Zr2Sn3RuO12 (R-3m), 300 K by ML-r2SCAN => κ_L 11 W/(m·K)